These calculated values have been blurred a little, so none is exact

{"formula": "h-BN", "sg": "P63/mmc", "case": "N on B's site next to interstitial H", "xc": "approximate HSE", "remark": "some electrons of N_B–H_i(-3) may be the host's own; N_B–H_i(-3) may not be converged", "(2-/3-) defect level below the bottom of the conduction band [eV]": 0.9}
{"formula": "C", "sg": "#227", "case": "beryllium on a lattice site", "xc": "approximate HSE", "(-/2-) defect level below the bottom of the conduction band [eV]": 2.64}
{"formula": "β-Si3N4", "sg": "P63/m", "case": "Hf on Si's site next to Si on N's site", "xc": "approximate HSE", "remark": "Hf_Si–Si_N(+3) may not be converged", "(3+/+) defect level below the bottom of the conduction band [eV]": 3.81}